Surrogate-model predictions

Q: What does estimated r²SCAN give for vacancy-assisted diffusion of substitutional K on Si sites in 4H-SiC in #186 (+1 charge state)?
A: The migration barrier is 4.71 eV.

Task: estimate the estimated HSE result for a vacancy of O next to interstitial Na in alpha-quartz SiO2 in P3221.
Answer: pair binding energy (EF at the CBM, positive = bound) 0.93 eV

Task: estimate the ML-predicted HSE result for the complex formed by a W-on-Hf substitution and a W-on-Hf substitution in HfO2 in #29 (remark: shallow levels aren't counted).
Answer: (0/−1) defect level above the top of the valence band 4.73 eV

Q: What does ML-HSE give for Be on Al's site next to Fe on Al's site in wurtzite AlN in P63mc?
A: The pair binding energy (Be(Al)⁻¹ + Fe(Al)⁻¹ → (Be(Al)-Fe(Al))⁻², positive = bound) is -0.43 eV.

Q: What does ML-estimated HSE give for the complex formed by a substitutional Bi impurity and a substitutional F impurity in c-Si?
A: The pair binding energy (neutral pair from neutral constituents, positive = bound) is 2.02 eV.